Estimates for ideal, clean interfaces

| compound | method | remark | work of separation [J/m²] |
|---|---|---|---|
| Mg2GeO4(111)/ScPO4(100) interface | surrogate r2SCAN+rVV10 | - | 1.89 |
| SrGa4(101)/GeSb2Te4(0001) interface | surrogate r2SCAN+rVV10 | this method failed a lab check: work of separation | 0.83 |
| Ru(10-10)/RbErS2(0001) interface | surrogate r2SCAN+rVV10 | this method failed a lab check: work of separation | 0.49 |
| TiRu(100)/LaSb(100) interface | surrogate r2SCAN+rVV10 | - | 2.55 |
| La(111) on TiSi2(010) (C49 structure) | surrogate r2SCAN+rVV10 | this method has passed no lab check, and failed one on pairs that react | 2.7 |
| CuPd(110) bonded to TiAl-terminated Ti3AlN(001) | surrogate r2SCAN+rVV10 | this method has passed no lab check, and failed one on pairs that react | 3.81 |
| YB6(111)/Ba3P2O8(0001) interface | surrogate r2SCAN+rVV10 | this method failed a lab check: work of separation | 0.62 |
| Ag3PSe4(110)/Cu2CdSiSe4(110) interface | surrogate r2SCAN+rVV10 | - | 0.51 |
| CaCl2(100)/Ba2SnO4(001) interface | surrogate r2SCAN+rVV10 | - | 0.22 |
| R-3m PdCoO2(01-15) on Fm-3m Fe3Al(100) | surrogate r2SCAN+rVV10 | - | 4.26 |
| ScB2(10-11)/cubic La(111) interface | surrogate r2SCAN+rVV10 | - | 2.54 |
| Bi(0001)/cubic C(111) interface | surrogate r2SCAN+rVV10 | this method failed a lab check: work of separation | 1.84 |